Machine-learning estimates, not calculations

{"formula": "rutile SnO2", "case": "interstitially diffusing Ta in charge state +4", "xc": "estimated HSE06", "activation energy for migration [eV]": 1.4}
{"formula": "TiC", "case": "Sn substituting Ti and migrating via a Ti vacancy, rock-salt", "xc": "estimated r2SCAN", "diffusion barrier [eV]": 5.19}
{"formula": "fluorite CaF2", "case": "Br interstitial carrying total charge +1", "xc": "ML-predicted r2SCAN", "migration enthalpy [eV]": 1.06}
{"formula": "BN", "sg": "F-43m", "case": "Ru interstitial in charge state 0, zinc-blende", "xc": "ML-HSE06", "energy barrier for diffusion (excluding formation) [eV]": 1.72}
{"formula": "zinc-blende ZnTe", "case": "0 state of Cr atom at an interstitial site", "xc": "surrogate r2SCAN", "migration barrier [eV]": 0.57}
{"formula": "rhombohedral LiTaO3", "case": "Ga in interstitial configuration [+3]", "xc": "ML-estimated HSE06", "migration barrier [eV]": 1.82}
{"formula": "C", "sg": "Fd-3m", "case": "interstitial B diffusion, diamond-cubic, charge +3", "xc": "ML-predicted r2SCAN", "migration enthalpy [eV]": 1.26}
{"formula": "TiN", "sg": "Fm-3m", "case": "substitutional S on the Ti sublattice diffusing with a Ti vacancy, rock-salt", "xc": "ML-predicted r2SCAN", "energy barrier for diffusion (excluding formation) [eV]": 3.77}
{"formula": "SiO2", "case": "S interstitial in the +2 charge state, α-quartz", "xc": "ML-estimated HSE06", "energy barrier for diffusion (excluding formation) [eV]": 0.98}
{"formula": "SnO", "sg": "P4/nmm", "case": "interstitial In diffusion, tetragonal, charge +1", "xc": "ML-r2SCAN", "activation energy for migration [eV]": 0.71}
{"formula": "monoclinic ZrO2", "case": "Mn interstitial in the 0 charge state", "xc": "ML-estimated HSE06", "kinetic barrier to long-range diffusion [eV]": 2.45}
{"formula": "zinc-blende ZnS", "case": "Ge(i), q = 0", "xc": "estimated HSE06", "migration barrier [eV]": 0.84}
{"formula": "HfO2", "sg": "P21/c", "case": "interstitially diffusing Ru [+3], monoclinic", "xc": "ML-estimated HSE06", "rate-limiting migration barrier [eV]": 3.48}
{"formula": "garnet Y3Al5O12", "case": "I interstitial in charge state -1", "xc": "ML-predicted r2SCAN", "activation energy for migration [eV]": 1.07}
{"formula": "α-Al2O3", "case": "C_O-V_O pair, q = +2", "xc": "estimated HSE06", "migration enthalpy [eV]": 2.65}
{"formula": "In2O3", "sg": "Ia-3", "case": "Li migration by the vacancy mechanism, bixbyite, on In's site, paired with a vacancy of In, charge -5", "xc": "ML-r2SCAN", "diffusion barrier [eV]": 1.6}
{"formula": "LaAlO3", "sg": "R-3c", "case": "interstitial Mn diffusion, rhombohedral, charge +3", "xc": "ML-predicted r2SCAN", "rate-limiting migration barrier [eV]": 1.54}
{"formula": "zinc-blende ZnSe", "case": "-3 state of Cu_Zn with a neighbouring V_Zn", "xc": "estimated r2SCAN", "migration barrier [eV]": 1.46}
{"formula": "GeO2", "case": "mobile interstitial Mn with charge +2, rutile", "xc": "ML-HSE06", "hopping barrier for long-range diffusion [eV]": 0.47}
{"formula": "AlAs", "case": "-1 state of N on As moving with a neighbouring V_As, zinc-blende", "xc": "ML-estimated r2SCAN", "migration enthalpy [eV]": 2.59}
{"formula": "La2O3", "sg": "P-3m1", "case": "Nb_La bound to a nearest-neighbour La vacancy with charge -1, hexagonal", "xc": "surrogate r2SCAN", "long-range migration barrier [eV]": 2.11}
{"formula": "SiC", "case": "S_C–V_C pair [+1], 4H", "xc": "ML-estimated r2SCAN", "migration barrier [eV]": 4.18}
{"formula": "CdTe", "sg": "F-43m", "case": "N migration by the vacancy mechanism, zinc-blende, on Te's site, paired with a vacancy of Te, charge 0", "xc": "ML-r2SCAN", "rate-limiting migration barrier [eV]": 1.72}
{"formula": "β-Si3N4", "case": "Fe interstitial in the +3 charge state", "xc": "ML-estimated r2SCAN", "migration barrier [eV]": 0.34}
{"formula": "cuprite Cu2O", "case": "Mo in interstitial configuration, q = +2", "xc": "ML-r2SCAN", "activation energy for migration [eV]": 1.07}
{"formula": "Ga2O3", "case": "Te_O with a neighbouring V_O with charge 0, β-phase", "xc": "ML-predicted r2SCAN", "migration barrier [eV]": 3.9}
{"formula": "InGaAs2", "sg": "P-4m2", "case": "interstitially diffusing Ti in charge state +1, ordered zinc-blende", "xc": "ML-estimated r2SCAN", "diffusion barrier [eV]": 0.92}
{"formula": "YOF", "sg": "R-3m", "case": "migration of interstitial manganese, rhombohedral, charge +1", "xc": "ML-estimated HSE06", "hopping barrier for long-range diffusion [eV]": 1.91}
{"formula": "ZrN (zirconium nitride)", "sg": "Fm-3m", "case": "vacancy-mediated vanadium diffusion on the nitrogen sublattice, rock-salt", "xc": "estimated r²SCAN", "migration barrier [eV]": 3.92}
{"formula": "ZrSiO4", "sg": "I41/amd", "case": "N_O + V_O complex in the +3 charge state, zircon-type", "xc": "ML-HSE06", "rate-limiting migration barrier [eV]": 2.06}
{"formula": "TiO2", "sg": "I41/amd", "case": "migration of interstitial nickel, anatase, charge 0", "xc": "ML-estimated r2SCAN", "migration barrier [eV]": 0.6}
{"formula": "bulk 2H-WSe2", "case": "As interstitial, q = +1", "xc": "ML-predicted HSE06", "migration energy [eV]": 1.02}